Estimates, from a fitted model

# ML-estimated static dielectric constant ε(0); ML-estimated band gap [electron volts]; ML-estimated formation enthalpy [eV/atom]; ML-estimated bulk modulus [GPa]; ML-estimated melting point T_m [K]
CsSiAsO$_5$ is 7.2, 5.4, -2.3, 54, 1279
Mg$_4$Sb$_2$O$_9$ is 9.1, 4.5, -2.5, 153, 2128
Co$_{0.9}$Mg$_{0.1}$NiO$_2$ is 12.7, 3.1, -1.4, 183, 1902
Sr$_2$Si$_2$Ge is 18.1, 0.69, -0.51, 51, 1381
SrPNO$_2$ is 10.4, 5.8, -2.5, 79, 1578
AuInTe$_2$ is 14.0, 0.51, -0.25, 41.9, 953
Te$_{0.85}$Se$_{0.15}$I$_4$ is 9.2, 1.3, -0.08, 10.5, 486
CoEuGd$_2$O$_5$ is 20.1, 2.0, -3.2, 136, 2004
Sr$_2$Os$_{0.2}$Ru$_{0.8}$O$_4$ is 16.7, 0.47, -2.4, 147, 1835
CaAsClO2 is 9.1, 4.3, -2.3, 43.3, 1036
Ba$_3$HoRhO$_6$ is 15.5, 2.3, -2.8, 112, 1970
Ba$_2$NdNbS$_6$ is 36.9, 1.5, -2.0, 64, 1752
BaSnGe$_3$S$_9$ is 10.4, 2.9, -0.79, 31.7, 1125
As$_5$Pr is 19.7, 0.46, -0.58, 53, 1151
Sr3Ta2MnO9 is 31.2, 3.0, -3.2, 148, 2119
Sc$_{0.07}$Al$_{0.93}$N is 10.6, 5.7, -1.7, 196, 2434
Cs$_2$Pd$_3$O$_4$ is 8.9, 1.6, -1.0, 35.9, 1255
B$_2$Te$_5$S$_{13}$ is 12.3, 1.9, -0.13, 14.9, 557
AgBiSe$_{0.6}$Mo$_{0.4}$WO$_8$ is 25.8, 2.8, -1.5, 72, 1022
K$_3$PO$_4$·8H$_2$O is 5.7, 6.4, -1.4, 22.2, 592
KGd$_3$F$_{10}$ is 8.9, 8.7, -4.2, 78, 1368
Ba$_{0.5}$Sr$_{0.5}$O is 26.9, 4.6, -2.9, 82, 2293
PbSn$_{0.44}$Ti$_{0.56}$O$_3$ is 760, 3.3, -2.1, 107, 1481
Sn$_{0.3}$Zr$_{1.7}$O$_3$ is 21.0, 2.9, -3.4, 165, 2146
Gd$_4$VC$_2$O$_2$F$_5$ is 13.5, 1.7, -3.0, 113, 1791
GdSnTaO$_6$ is 20.5, 4.4, -3.0, 167, 2137
Rb$_3$Ga$_2$Nb$_3$O$_{12}$ is 13.4, 4.0, -2.6, 82, 1498
MnAlNO is 11.6, 3.1, -1.9, 162, 1925
Ga$_2$Se$_2$S$_7$ is 7.8, 2.3, -0.41, 18.0, 672
Ca$_{2.25}$Ba$_{0.75}$MoN$_4$ is 15.4, 2.4, -1.1, 81, 1772
Ba$_5$Nb$_2$O$_{15}$Sb$_2$ (space group P$\bar{3}$m1) is 24.3, 3.7, -2.9, 111, 1955
Fe$_2$HfO$_8$ is 11.8, 1.6, -1.6, 44.0, 971